* LaCo2B2 (I4/mmm): ML-DFT-r2SCAN ε′(633 nm) 1
* Cu3Ge2P2H2O12 (P-1): ML-r²SCAN+U+rVV10 magnetic polarization J 0.01 T